Estimates, from a fitted model

For each compound: ML-estimated lattice constant a [angstroms]; ML-estimated thermal conductivity [W/(m K)]; ML-estimated shear modulus [gigapascals]; ML-estimated modulus of compression [GPa]
tetragonal CeN6Sr2Ta2 [I4/mmm]: 4.295, 2.85, 80, 134
cubic CdGeNd4 [F-43m]: 8.95, 1.08, 23, 50
tetragonal CdSi2Tm2 [P4/mbm]: 7.33, 17.2, 61, 90
rhombohedral F6PtSr [R-3]: 5.867, 1.18, 11, 18.1
tetragonal C2PdSc2 [I4/mmm]: 3.489, 20.3, 61, 144
rhombohedral Sb2Te2.48S0.52 [R-3m]: 4.160, 1.02, 19, 38.9
cubic Hf0.086Zr0.774CoSb [F-43m]: 6.199, 10.3, 80, 133
tetragonal CuIn3Ni2Te2 [P-4m2]: 4.482, 17.0, 24, 56
cubic Cu4InY [F-43m]: 6.89, 2.42, 51, 108
Ni2Mn1.84In0.16 [P4/mmm]: 3.025, 49.3, 65, 129
cubic CeSb3 [Pm-3m]: 4.620, 11.5, 33, 60
hexagonal Cr2ILu2 [P-6m2]: 4.116, 3.16, 30, 53
K8Hf4Ge5S16N8 [P42/mmc]: 7.80, 1.68, 18, 31.5
cubic Al0.3392Mg0.5088Ge0.164Ni0.988 [Pm-3m]: 6.71, 37.0, 60, 129
cubic Hg5La24 [I-43m]: 7.15, 7.0, 15, 33.6
Mg3Mn2Ga [Fd-3m]: 9.85, 5.9, 35, 64
cubic Ba2O6PY [Fm-3m]: 8.52, 3.53, 80, 150
Cu3O [P63/mmc]: 3.969, 3.79, 36, 112
tetragonal Bi2FO4Tb [P4/mmm]: 3.897, 1.63, 42, 90
tetragonal Rb1.44Mn2.49Ti5.51O16 [I4/m]: 9.51, 2.33, 66, 142
CrCuGaO4 [Fd-3m]: 8.21, 5.01, 72, 175
tetragonal LuGe0.01Si1.99Ru2 [I4/mmm]: 4.119, 28.0, 78, 160
hexagonal AsMoRh [P-62m]: 7.11, 4.64, 79, 205
rhombohedral Sm2Fe4.85Co12.15 [R-3m]: 6.60, 19.2, 57, 134
cubic B5.9AgAu0.1Cl6 [Pa-3]: 11.75, 1.24, 7.2, 15.9
cubic V0.53Mo0.47N0.55 [Fm-3m]: 4.010, 33.8, 160, 312
trigonal Au0.1Pd0.9Te2 [P-3m1]: 4.032, 16.3, 26, 63
tetragonal Ag2CdO12V4 [P4/nbm]: 9.35, 1.39, 22, 66
hexagonal MnMo3NiO8 [P63mc]: 5.828, 4.73, 61, 156
cubic LuRh2Sn [Fm-3m]: 6.39, 35.4, 61, 164
rhombohedral La2MnNiS6 [R-3]: 6.87, 1.31, 33, 68
cubic HOYb [F-43m]: 4.712, 3.86, 43, 79